Rough figures, taken from calculations and perturbed at random

When Ge replacing an Al atom next to Ti on the Al site in alpha-Al2O3 in R-3c is calculated with approximate HSE06 (remark: some electrons of Ge_Al–Ti_Al(-3) may be the host's own), the binding energy (positive if they attract) (Ge_Al(-2) + Ti_Al(-1) → Ge_Al–Ti_Al(-3)) is -0.39 eV.

We ran approximate HSE06 on fluorine substituting for carbon paired with scandium in place of one silicon atom in 4H-SiC and found that its stabilization energy of the pair in F_C(+1) + Sc_Si(-1) → F_C–Sc_Si(0) is 2.33 eV.